# ML estimates for possibly hypothetical materials (not simulated directly)

| formula | symmetry | functional | conduction-band spin splitting Δc [meV] |
|---|---|---|---|
| Ba₆N₂Po₃ | No. 139 | ML-r²SCAN + spin-orbit coupling | 0 |
| C6H16Cl2N2Pd | Cc | ML-r²SCAN + spin-orbit coupling | 1 |
| AmAl₂I₈ | No. 142 | ML-r²SCAN + spin-orbit coupling | 0 |
| Al₂Se₂S | No. 44 | ML-r²SCAN + spin-orbit coupling | 0 |